A fitted model's guesses (not simulated directly).

crystal; symmetry; system; theory; remark; result
ErS on an AlN(0001) substrate; -; -; ML-r2SCAN with HSE06 band edges; "this method failed a lab check; 4f levels left out"; electron barrier height 1.49 eV
amorphous SrPAlOx (Sr:P:Al = 84:9:7); -; -; ML-r2SCAN+rVV10; a learned potential made the glass; density 4.33 g/cc
Ir(001) on YF3(111) (β-YF3 structure); -; -; ML-r2SCAN+rVV10 with HSE06 band edges; -; electron barrier height 4.84 eV
junction between Al₀.₄₃₇₅Ga₀.₅₆₂₅As₀.₅P₀.₅ and In₀.₁₈₇₅Al₀.₈₁₂₅As₀.₆₈₇₅Sb₀.₃₁₂₅ on GaSb(001); -; -; ML-HSE06 with spin–orbit coupling; this method failed a lab check; Ev(Al₀.₄₃₇₅Ga₀.₅₆₂₅As₀.₅P₀.₅) - Ev(In₀.₁₈₇₅Al₀.₈₁₂₅As₀.₆₈₇₅Sb₀.₃₁₂₅) 0.02 eV
monolayer MoSe2 on CuZn(110); -; -; ML-r2SCAN+rVV10 with HSE06 band edges; this method failed a lab check; electron barrier height 0.58 eV
amorphous Si₀.₆₇Al₀.₁₉Zn₀.₁₄Ox; -; -; ML-r2SCAN with HSE06's shift; "a learned potential made the glass; this method failed a lab check"; predicted optical band gap (Tauc) 5.43 eV
SrHBr₃; Pna2₁, orthorhombic; -; ML-r2SCAN+rVV10; -; me* 0.41 mₑ
junction between BaZrO₃ and KTaO₃ on BaZrO₃(001); -; -; an ML model of a dielectric-dependent hybrid with spin–orbit coupling; this method failed a lab check; Ec(KTaO₃) - Ec(BaZrO₃) -1.45 eV
monolayer WSSe (Se side down) on Al(100); -; -; ML-r2SCAN+rVV10 with HSE06 band edges; this method failed a lab check; electron barrier height 1.07 eV
CsSnSe; Cmcm, orthorhombic; (100) slab; ML-r2SCAN+rVV10; -; surface formation energy 0.23 J/m²
FeAl on a 4H-SiC(000-1) substrate; -; -; ML-r2SCAN with HSE06 band edges; this method failed a lab check; electron barrier height 1.44 eV
amorphous Nb0.6Ta0.4O2.5 on InP; -; -; ML-r2SCAN with hybrid band edges, after melting in r2SCAN; this method failed a lab check; Ec(Nb₀.₆Ta₀.₄O₂.₅) - Ec(InP) 1.37 eV